Source of all values: a machine-learned model estimating the named method's output, not calculations or measurements. Some random noise has been added.

Applied to the NiAl(110)-on-CoSi2(111) interface carrying 1.1e15 atoms/cm² of N (remark: not checked against measurements), ML-r2SCAN gives the work of adhesion (energy per area to part the interface into relaxed surfaces, leaving the impurity where the energy is lower) as about 1.9 J/m2.
For the interface between Sn(100) and VC(110) containing 11.0 H atoms per square nanometre (remark: this method has passed no lab check, and failed one on pairs that react), ML-r²SCAN+rVV10 gives the relaxed work of separation (impurity left on the energetically preferred surface) as 0.8 J/m2.
Method: ML-r2SCAN; property: separation energy per unit area (after relaxation, impurity kept on the side that minimizes the energy); structure: SrMoO3(110) covered first with B at a dose of 9.8e14 cm^-2 and then with Ag(001) (remark: not checked against measurements); value: 1.43 J/m2.
When a film of In(101) on LaGaO3(120) with 9.5e14 atoms/cm² of Cl at the interface (remark: this method failed a lab check: a work of adhesion's change between two substrates) is treated with ML-r²SCAN+rVV10, the relaxed work of separation (impurity left on the energetically preferred surface) is about 0.81 J/m2.
Based on ML-r²SCAN+rVV10, the work of separation after relaxation for a film of La(111) on TaB(111) with an amount of F equivalent to 1.43 ML at the interface (remark: this method has passed no lab check, and failed one on pairs that react) is estimated at about 2.2 J/m2.
For the interface between Al(111) and B-terminated HfB2(0001) containing Al impurities at 1.3e15 cm⁻² (remark: this method has passed no lab check, and failed one on pairs that react), the ML-r²SCAN+rVV10 work of separation (relaxed, with the impurity staying on whichever surface gives the lower energy) is 2.38 J/m2.
